Estimated by a model fitted to DFT

crystal	method	remark	interface separation energy [J/m^2]
I4/mcm CoSn2(100)/I41/amd SrCu2O2(100) interface	estimated r2SCAN+rVV10	this method failed a lab check: work of separation	1.09
I4/mmm Rb2HgO2(001)/R-3m Ba3P2O8(0001) interface	estimated r2SCAN+rVV10	-	0.44